{"formula": "AuOTe", "sg": "P4/nmm", "xc": "ML-DFT-r2SCAN", "plasma frequency [eV]": 4.61}
{"formula": "La2Ti2Al3Ni2Ag", "sg": "Cm", "xc": "ML-DFT-r2SCAN", "plasma frequency [eV]": 1.96}
{"formula": "CaRh4Zn2Si", "sg": "P4/mmm", "xc": "ML-DFT-r2SCAN", "plasma frequency [eV]": 4.75}
{"formula": "La4ZrGa3", "sg": "I4/mcm", "xc": "ML-DFT-r2SCAN", "plasma frequency [eV]": 1.95}
{"formula": "MgPt5Al2", "sg": "I4/mmm", "xc": "ML-DFT-r2SCAN", "plasma frequency [eV]": 4.50}
{"formula": "Au3Ag", "sg": "Pm-3m", "xc": "ML-r²SCAN, from the Fermi surface", "directionally averaged Drude plasma energy [eV]": 8.55}
{"formula": "Y6O2Pt", "sg": "Immm", "xc": "ML-DFT-r2SCAN", "plasma frequency [eV]": 1.70}
{"formula": "Ba4PtGe3", "sg": "Pmm2", "xc": "ML-DFT-r2SCAN", "plasma frequency [eV]": 2.05}
{"formula": "La3Pd4Cu4", "sg": "Immm", "xc": "ML-DFT-r2SCAN", "plasma frequency [eV]": 3.46}
{"formula": "La3Mg14Al4In7Rh6", "sg": "Pmm2", "xc": "ML-DFT-r2SCAN", "plasma frequency [eV]": 3.14}
{"formula": "ZrMn2Pd7", "sg": "C2", "xc": "ML-DFT-r2SCAN", "plasma frequency [eV]": 3.03}
{"formula": "DyCoAl", "sg": "Pnma", "xc": "ML-DFT-r2SCAN", "plasma frequency [eV]": 2.20}
{"formula": "Dy2Mn21Ga6Co8", "sg": "P-1", "xc": "ML-DFT-r2SCAN", "plasma frequency [eV]": 1.47}
{"formula": "Y2TiRh4P3", "sg": "P-4m2", "xc": "ML-DFT-r2SCAN", "plasma frequency [eV]": 2.28}
{"formula": "SrMg12", "sg": "I4/mmm", "xc": "ML-DFT-r2SCAN", "plasma frequency [eV]": 4.66}
{"formula": "Ti2La5AlB2", "sg": "P4/mbm", "xc": "ML-DFT-r2SCAN", "plasma frequency [eV]": 2.11}
{"formula": "CaYRh2Zn", "sg": "Imm2", "xc": "ML-DFT-r2SCAN", "plasma frequency [eV]": 4.10}
{"formula": "La5Ga", "sg": "P4/mmm", "xc": "ML-DFT-r2SCAN", "plasma frequency [eV]": 3.26}
{"formula": "Ba2Au3Ga4Sn", "sg": "P-4m2", "xc": "ML-DFT-r2SCAN", "plasma frequency [eV]": 4.27}
{"formula": "ScCuP6Ir", "sg": "Pm", "xc": "ML-DFT-r2SCAN", "plasma frequency [eV]": 2.55}
{"formula": "Ba2Cu2Ge2B", "sg": "C2/m", "xc": "ML-DFT-r2SCAN", "plasma frequency [eV]": 2.97}
{"formula": "TiNi4Pd", "sg": "I4mm", "xc": "ML-DFT-r2SCAN", "plasma frequency [eV]": 3.48}
{"formula": "AcCo7BiPt15Rh21", "sg": "Cm", "xc": "ML-DFT-r2SCAN", "plasma frequency [eV]": 3.11}
{"formula": "Hf4TaN4", "sg": "C2/m", "xc": "ML-DFT-r2SCAN", "plasma frequency [eV]": 3.84}
{"formula": "Hf5Mn2Be5Mo8", "sg": "Cm", "xc": "ML-DFT-r2SCAN", "plasma frequency [eV]": 2.14}
{"formula": "VHf2Sn", "sg": "Ama2", "xc": "ML-DFT-r2SCAN", "plasma frequency [eV]": 2.08}
{"formula": "Zr2Ti5Si", "sg": "P31m", "xc": "ML-DFT-r2SCAN", "plasma frequency [eV]": 1.81}
{"formula": "Pd8GaSe2", "sg": "C2/m", "xc": "ML-DFT-r2SCAN", "plasma frequency [eV]": 3.22}
{"formula": "Fe6GaGe", "sg": "Fm-3m", "xc": "ML-DFT-r2SCAN", "plasma frequency [eV]": 4.61}
{"formula": "NdPdAg2", "sg": "Pbam", "xc": "ML-DFT-r2SCAN", "plasma frequency [eV]": 4.00}
{"formula": "dysprosium(III) hydride (DyH3)", "sg": "Imma", "xc": "ML-DFT-r2SCAN", "plasma frequency [eV]": 1.10}
{"formula": "Hf6Zr18TcCl2O9", "sg": "Cm", "xc": "ML-DFT-r2SCAN", "plasma frequency [eV]": 1.86}